Estimated by a model fitted to DFT

Within ML-r2SCAN+rVV10, KAuO2(011) (Pmmm) on RbDyO2(10-14) (R-3m) is found to have a work of separation per unit area of 0.8 J m-2.
ZrN(100) (Fm-3m) on BaSnO3(110) (Pm-3m) was studied in ML-r2SCAN+rVV10 (remark: this method failed a lab check: work of separation), where its work of separation per unit area equals 2.8 J m-2.